a-Sc-Hf-Nb-O (cation ratio Sc:Hf:Nb = 57:30:13) by ML-r²SCAN (remark: a learned potential made the glass) → low-frequency dielectric constant 21.3
In₀.₄₃₇₅Ga₀.₅₆₂₅As/Al₀.₃₇₅Ga₀.₆₂₅As₀.₉₃₇₅Sb₀.₀₆₂₅ on a (001) InP substrate by ML-HSE06 with spin–orbit coupling (remark: this method failed a lab check) → Ec(Al₀.₃₇₅Ga₀.₆₂₅As₀.₉₃₇₅Sb₀.₀₆₂₅) - Ec(In₀.₄₃₇₅Ga₀.₅₆₂₅As) 0.52 eV
Tb₂Y₄Tl₃C₃ (space group P1̄) by ML-r²SCAN → shear modulus of elasticity 44.5 GPa
PbTi₇O₁₆ (space group C2) by ML-r2SCAN+rVV10 → electron band mass 1.75 m_0
Pm3̄m YPd₃(100) contact on Fd3̄m MgAl₂O₄(110) by ML-r2SCAN+rVV10 with HSE06 band edges (remark: this method failed a lab check) → Ec − EF at the interface 3.32 eV
TaZr₃As₄ (space group R3̄m), (101̄4) surface plane by ML-r²SCAN → electron work function 3.82 eV
TlB₃W₄N₂ (space group P6₃/mmc) by ML-r²SCAN → bulk elastic modulus 192 GPa
GaGeAs (space group Imm2) by ML-r2SCAN+rVV10 → electron band mass 0.087 m_0
Y₂₂Zn₇Ga₂Ir₉ (space group P2/m) by ML-r²SCAN → ħω_p 1.90 eV
largely disordered MoTl/HfO₂ interface, with 7 O/nm² at the interface by ML-r²SCAN (remark: a learned potential made the glass) → unrelaxed interfacial separation energy per unit area 2.35 J m⁻²
P6̄m2 MoP(0001) contact on Pnma Tl₂BeF₄(001) by ML-r2SCAN+rVV10 with HSE06 band edges (remark: this method failed a lab check) → Ec − EF at the interface 1.76 eV
body-centered cubic gold, Si as a dilute alloying solute by ML-r²SCAN → ΔH_sol (elemental solute reference) 0.94 eV